Surrogate-model predictions

surrogate r2SCAN+rVV10 gives a film of TiGa3(001) on Cr3C(011) a work of separation of 4.34 J/m².

surrogate r2SCAN+rVV10 gives Im-3m W(100) on Imm2 Cu2GeTe3(010) a work of separation of 2.84 J/m².

surrogate r2SCAN+rVV10 predicts that a film of TaN(10-11) [P-6m2] on ThN(110) has a work of separation of 2.6 J/m².

surrogate r2SCAN+rVV10 predicts that a film of NiSb(10-11) on LuS(100) has a work of separation of 2.13 J/m².